Estimated by a model fitted to DFT

ML-estimated HSE06 run on 2H-MoS2 [P63/mmc], O at a S site paired with substitutional P on the Mo sublattice finished: binding energy (positive if they attract) (O_S(0) + P_Mo(0) → O_S–P_Mo(0)) = 0.16 eV
ML-estimated HSE06 run on HfO2 [Pca21], substitutional Lu on the Hf site immediately neighbouring one C atom in place of a host O atom finished: binding energy (positive if they attract) (C_O(+3) + Lu_Hf(-1) → C_O–Lu_Hf(+2)) = 0.73 eV